Surrogate-model predictions

Crystal  Space group  System  Functional  Result
Cu2O  Pn-3m  interstitially diffusing Mo in charge state +1, cuprite  surrogate HSE06  migration barrier 0.83 eV
Al2O3  R-3c  interstitial Mn atoms with charge 0, corundum  ML-predicted HSE06  migration energy 2.39 eV